Estimated by a model fitted to DFT

Crystal	Method	Remark	Result
I4/mmm NbPd3(101) on P4/mmm CoPt(100)	ML-predicted r2SCAN+rVV10	-	work per unit area to separate the interface into two free surfaces 5.31 J/m^2
Sb(0001)/HfN(001)	ML-predicted r2SCAN+rVV10	this method has passed no lab check, and failed one on pairs that react	reversible work per unit area to separate the interface into two free surfaces 1.24 J/m^2
cubic AcH2(110) grown on rhombohedral Ga2O3(0001)	ML-predicted r2SCAN+rVV10	this method failed a lab check: work of separation	work per unit area to separate the interface into two free surfaces 2.1 J/m^2
Cu3Au(111)/LaOCl(001)	ML-predicted r2SCAN+rVV10	this method failed a lab check: a work of adhesion's change between two substrates	reversible work per unit area to separate the interface into two free surfaces 0.48 J/m^2
orthorhombic Ir3Si4(100) grown on cubic LuMg(100)	ML-predicted r2SCAN+rVV10	-	work per unit area to separate the interface into two free surfaces 4.2 J/m^2
orthorhombic CaH2(001) grown on trigonal Sm2O2S(0001)	ML-predicted r2SCAN+rVV10	-	work per unit area to separate the interface into two free surfaces 1.08 J/m^2
WC-type ZrTe(11-20) grown on face-centered cubic Ag(111)	ML-predicted r2SCAN+rVV10	-	work per unit area to separate the interface into two free surfaces 1.45 J/m^2
P-6m2 WC(10-10) on Fm-3m PbS(110)	ML-predicted r2SCAN+rVV10	this method failed a lab check: work of separation	work per unit area to separate the interface into two free surfaces 1.07 J/m^2
cubic Ir(111) grown on cubic HoTl(111)	ML-predicted r2SCAN+rVV10	-	work per unit area to separate the interface into two free surfaces 3.73 J/m^2
Im-3m Nb(110) on Pm-3m TbHg(100)	ML-predicted r2SCAN+rVV10	-	work per unit area to separate the interface into two free surfaces 3.03 J/m^2
I41/a CaWO4(001) on Pbcn CaNb2O6(010)	ML-predicted r2SCAN+rVV10	-	work per unit area to separate the interface into two free surfaces 1.67 J/m^2
tetragonal Hf3Ge2(100) grown on orthorhombic V6Si5(010)	ML-predicted r2SCAN+rVV10	-	work per unit area to separate the interface into two free surfaces 3.58 J/m^2
cubic AuZn(110) grown on orthorhombic Ta5B6(010)	ML-predicted r2SCAN+rVV10	-	work per unit area to separate the interface into two free surfaces 3.07 J/m^2
Fd-3m Si(110) on R-3m RbSmSe2(10-14)	ML-predicted r2SCAN+rVV10	-	work per unit area to separate the interface into two free surfaces 0.76 J/m^2
cubic Nb3Sn(111) grown on hexagonal Zr(0001)	ML-predicted r2SCAN+rVV10	-	work per unit area to separate the interface into two free surfaces 3.49 J/m^2
α-Al(100) grown on tetragonal SrGa4(101)	ML-predicted r2SCAN+rVV10	-	work per unit area to separate the interface into two free surfaces 1.71 J/m^2
hexagonal Re(0001) grown on TiSi2(001) (Fddd)	ML-predicted r2SCAN+rVV10	-	work per unit area to separate the interface into two free surfaces 5.38 J/m^2
orthorhombic Ru2Si(010) grown on orthorhombic Ag2BaSnS4(100)	ML-predicted r2SCAN+rVV10	this method failed a lab check: work of separation	work per unit area to separate the interface into two free surfaces 1.94 J/m^2
tetragonal Hf3Si2(110) grown on rhombohedral B13C2(0001)	ML-predicted r2SCAN+rVV10	-	work per unit area to separate the interface into two free surfaces 4.92 J/m^2
Fm-3m K2SiF6(111) on R-3 CaPtF6(01-12)	ML-predicted r2SCAN+rVV10	-	work per unit area to separate the interface into two free surfaces 0.25 J/m^2
tetragonal TiAl(101) grown on tetragonal Pd4Se(110)	ML-predicted r2SCAN+rVV10	-	work per unit area to separate the interface into two free surfaces 4.58 J/m^2
Zr(0001)/diamond-structured C(110)	ML-predicted r2SCAN+rVV10	this method failed its lab check	reversible work per unit area to separate the interface into two free surfaces 5.66 J/m^2
Hf(0001) on Li2SiO3(100) (lithium metasilicate structure)	ML-predicted r2SCAN+rVV10	this method failed a lab check: a work of adhesion's change between two substrates	reversible work per unit area to separate the interface into two free surfaces 0.97 J/m^2
F-43m GaSb(110) on Fm-3m LiCl(100)	ML-predicted r2SCAN+rVV10	-	work per unit area to separate the interface into two free surfaces 0.21 J/m^2